# Properties predicted by machine learning for materials that may not exist (not first-principles results)

K2NaCaCl5 (Cmc21), (100) surface
functional: ML-r²SCAN+rVV10
γ_surf: 0.35 J/m²

amorphous Ge19Sb8As3Se43Te27
functional: an ML model of a learned potential
density (d): 4.72 g/cm^3

C4Fe9Ir3 (Pm, no. 6)
functional: ML-DFT (r2SCAN)
Drude plasma frequency: 2.22 eV

B16Li2Nb3Ta3 (Pmm2, no. 25)
functional: ML-r²SCAN, quasi-harmonic to first order
αV/3 at room temperature (r2SCAN): 5.6 10⁻⁶/K

CuScOTe (P4/nmm)
functional: ML-DFT (r2SCAN)
remark: without LO-TO splitting
highest phonon wavenumber at q = 0 (without LO–TO splitting): 506 cm-1

Ca/6H-SiC(000-1) metal-semiconductor junction
functional: ML-r²SCAN with HSE06 band edges
remark: this method failed a lab check
n-type Schottky barrier height: 2.35 eV

HfO2–La2O3–Sc2O3 glass (72.6 mol% HfO2, 18.5 mol% La2O3, 8.9 mol% Sc2O3)
functional: ML-DFT (r2SCAN)
remark: a learned potential made the glass
ε(0): 21.2

Al3Cu4 (I4/mmm, no. 139), (103)-oriented surface
functional: an ML model of the study of adsorption in HSE06+D4 (starting from r²SCAN's structures)
E_ads(C) from HSE06+D4: 3.18 eV

VRh3/ZnSe(001) metal-semiconductor junction
functional: ML-DFT (r2SCAN)
specific interfacial energy: 1.06 J/m²

CaCo4Ge4Y (P4/mmm, no. 123), (103)-oriented surface
functional: ML-DFT (r2SCAN)
γ_surf: 1.26 J/m²

CsGdSe2 (R-3m, no. 166), (0001)-oriented surface
functional: an ML model of the study of adsorption in HSE06 (starting from r²SCAN+rVV10's structures)
Ead of O using HSE06: 1.29 eV

CsO2Pr (R-3m, no. 166), temperature: 300 K
functional: ML-DFT (r2SCAN)
isotopically pure lattice thermal conductivity: 4.4 W/m-K